# Values estimated by a neural network (not first-principles results)

Task: estimate the ML-r2SCAN result for the (10-1) facet of MgOsZn6Ti6 [C2/m].
Answer: work function Φ 3.83 eV

Task: estimate the ML-r2SCAN+rVV10 result for the (21-31) facet of Zn6AcCa [R3m].
Answer: work function Φ 3.31 eV

Q: What does ML-r2SCAN give for the (201) facet of Sn2Ni2Ac [P4/nmm]?
A: The work function Φ is 3.70 eV.

Q: What does ML-r2SCAN give for the (10-11) surface of La3Ir4 [R-3]?
A: The work function Φ is 2.71 eV.